# Learned estimates of DFT results for possibly hypothetical materials (not calculations)

| Crystal | Space group | Case | Theory | Lattice thermal conductivity κl in the absence of isotopic disorder [W/m-K] |
|---|---|---|---|---|
| SrMgV2O7 | P-3 | at 300 K | ML-r²SCAN | 2.0 |
| NbYCa₂O₆ | P-1, no. 2 | at a temperature of 300 K | ML-r²SCAN | 3.2 |